Rough figures, taken from calculations and perturbed at random

Within approximate HSE06, vacancy-mediated Zr diffusion in BAs (F-43m) (zinc-blende, on B's site, paired with a vacancy of B, charge -2) is found to have an energy barrier for diffusion (excluding formation) (in all three dimensions) of 2.9 eV.
The +1 state of F_O + V_O complex in Ga2O3 (β-phase) was studied in approximate r2SCAN, where its energy barrier for diffusion (excluding formation) (along [0 1 0]) equals 3.29 eV.
Within approximate HSE06, Hf on interstitial sites in charge state +4 in TiO2 (anatase) is found to have a kinetic barrier to long-range diffusion (in all three dimensions) of 2.12 eV.
Within approximate r2SCAN, Mo_Ag + V_Ag complex in Ag (fcc) is found to have a migration barrier (in all three dimensions) of 1.08 eV.
Within approximate r2SCAN, migration of interstitial Zn in AlAs (F-43m) (zinc-blende, charge 0) is found to have a rate-limiting migration barrier (in all three dimensions) of 1.36 eV.
Cr interstitial in charge state +3 in rhombohedral YOF (unpaired electrons: 3) was studied in approximate HSE06 (remark: r2SCAN's barrier changed by +0.56 eV from the smaller supercell to the larger, so it may not be converged in the cell's size; In r2SCAN the search met a form with two or more host atoms on other elements' sites, 2.6 eV under the path's top), where its kinetic barrier to long-range diffusion (within the (0 0 1) plane) equals 3.03 eV.
Nb_Zr with a neighbouring V_Zr [-3] in monoclinic ZrO2 was studied in approximate HSE06, where its activation energy for migration (along [0 0 1]) equals 3.14 eV.
Within approximate r2SCAN, Ta migration by the interstitial mechanism in GaN (P63mc) (wurtzite, charge +2, unpaired electrons: 1) is found to have a migration barrier (within the (0 0 1) plane) of 0.62 eV.
Within approximate r2SCAN, Pd migration by the interstitial mechanism in GeO2 (P42/mnm) (rutile, charge 0) is found to have a kinetic barrier to long-range diffusion (along [0 0 1]) of 0.34 eV.
Zr migration by the vacancy mechanism in Rh (Fm-3m) (fcc, on Rh's site, paired with a vacancy of Rh) was studied in approximate r2SCAN, where its migration barrier (in all three dimensions) equals 1.69 eV.
Within approximate r2SCAN, Si interstitial with charge 0 in AlN (P63mc) (wurtzite) is found to have a migration enthalpy (within the (0 0 1) plane) of 0.39 eV.
Interstitial N, q = -1 in germanium was studied in approximate r2SCAN (remark: At the lowest form or the saddle a carrier is only weakly bound, and spreads over much of the supercell), where its energy barrier for diffusion (excluding formation) (in all three dimensions) equals 0.2 eV.
Within approximate HSE06, Hf migration by the interstitial mechanism in SnO (P4/nmm) (tetragonal, charge +2) (remark: r2SCAN's barrier changed by +0.37 eV from the smaller supercell to the larger, so it may not be converged in the cell's size; In r2SCAN a form with the displaced host atom further from the guest, or the host further rearranged, lies up to 0.5 eV below the lowest compact form) is found to have a kinetic barrier to long-range diffusion (within the (0 0 1) plane) of 2.59 eV.
Within approximate r2SCAN, Nb-site Mo with an adjacent Nb vacancy in bcc Nb is found to have a migration barrier (in all three dimensions) of 1.17 eV.
Within approximate r2SCAN, Pt in interstitial configuration with charge 0 in GaSb (zinc-blende) is found to have a long-range migration barrier (in all three dimensions) of 0.55 eV.
Diffusing Cl interstitials with charge +1 in ZnS (F-43m) (zinc-blende) was studied in approximate HSE06, where its migration barrier (in all three dimensions) equals 0.66 eV.
As on interstitial sites, q = +1 in MoS2 (P63/mmc) (bulk 2H, unpaired electrons: 2) was studied in approximate HSE06 (remark: r2SCAN's barrier changed by -0.21 eV from the smaller supercell to the larger, so it may not be converged in the cell's size; If the spin changes on the way, to 0 unpaired electrons, the barrier in r2SCAN could be as low as 0.26 eV; If the spin changes on the way, to 0 unpaired electrons, the barrier in HSE06 could be as low as 0.18 eV), where its migration barrier (within the (0 0 1) plane) equals 0.36 eV.
Mn interstitial [0] in zircon, ZrSiO4 (unpaired electrons: 3) was studied in approximate HSE06, where its migration energy (along [0 0 1]) equals 0.26 eV.
Within approximate r2SCAN, interstitially diffusing O carrying total charge 0 in BN (hexagonal) is found to have a migration barrier (within the (0 0 1) plane) of 0.33 eV.
Ni migration by the interstitial mechanism in SiGe (F-43m) (ordered zinc-blende, charge 0) was studied in approximate r2SCAN, where its energy barrier for diffusion (excluding formation) (in all three dimensions) equals 0.37 eV.
The 0 state of Ag atom at an interstitial site in HfO2 (Pca21) (polar orthorhombic, unpaired electrons: 1) was studied in approximate HSE06, where its migration barrier (along [0 0 1]) equals 1.11 eV.
The -1 state of F_i in bixbyite In2O3 was studied in approximate HSE06, where its migration barrier (in all three dimensions) equals 2.1 eV.
Interstitial F atoms in charge state -1 in bulk 2H-WSe2 was studied in approximate r2SCAN (remark: r2SCAN's barrier changed by -0.10 eV from the smaller supercell to the larger, so it may not be converged in the cell's size), where its energy barrier for diffusion (excluding formation) (within the (0 0 1) plane) equals 1.8 eV.
The interstitial O atom with charge 0 in CdTe (F-43m) (zinc-blende) was studied in approximate r2SCAN, where its rate-limiting migration barrier (in all three dimensions) equals 0.81 eV.